Crystal & Symmetry & Case & Theory & Remark & Result \\
\hline
monoclinic La$_{2}$GeO$_{4}$CN$_{2}$ & P2$_{1}$/c & - & ML-hybrid DFT (HSE06) & - & high-frequency dielectric constant ε$_{∞}$ 3.7 \\
hexagonal V$_{3}$InO$_{9}$ (0001) surface & P$\bar{6}$c2 & - & ML-DFT (r2SCAN) & - & ionization potential 8.3 eV \\
rhombohedral FeMnLaBaO$_{6}$ (01$\bar{1}$2) surface & R3 & - & ML-r²SCAN+rVV10 & - & ionization potential 4.8 eV \\
niobium(110)/yttrium orthoaluminate (010) & - & - & ML-r²SCAN+rVV10 with HSE06 band edges & - & Schottky barrier height for electrons 3.4 eV \\
Fe$_{60}$Mo$_{14}$Ni$_{26}$ glass & - & - & ML-DFT (r2SCAN) & a learned potential made the glass; the modulus is about 15% above a fully relaxed glass's & Young's modulus of elasticity 148 GPa \\
Ga4P3As & I-42m & (101) surface, from the bulk band edges & ML-r²SCAN+rVV10 & - & ionization potential 5.2 eV \\
amorphous Si$_{0.72}$Ti$_{0.28}$O$_{2}$ & - & - & ML-r²SCAN with HSE06's shift & a learned potential made the glass; this method failed a lab check & estimated Tauc optical gap 4.9 eV \\
orthorhombic HfMgSe$_{3}$ & Cmc2$_{1}$ & - & ML-r²SCAN+rVV10 & - & shear modulus of elasticity 22 GPa \\
Ca0.5Pb0.5TiO3/AgTa0.25Nb0.75O3 on SrZr0.5Sn0.5O3(001) & - & - & an ML model of a dielectric-dependent hybrid+SOC & this method failed a lab check & valence band offset (Ca$_{0.5}$Pb$_{0.5}$TiO$_{3}$ relative to AgTa$_{0.25}$Nb$_{0.75}$O$_{3}$) 0.4 eV \\
In$_{0.0625}$Ga$_{0.9375}$As$_{0.75}$P$_{0.25}$/gallium arsenide interface, strained to GaAs (001) & - & - & ML-HSE06+SOC & this method failed a lab check & valence band offset (In$_{0.0625}$Ga$_{0.9375}$As$_{0.75}$P$_{0.25}$ relative to GaAs) -0.1 eV \\
Sc2TaTiC4 & P2/m & - & ML-DFT (r2SCAN) & - & plasma energy 4.8 eV \\
tetragonal InHfSc$_{2}$AgNO & P4/nmm & - & ML-DFT (r2SCAN) & - & estimated energy band gap 0.0 eV \\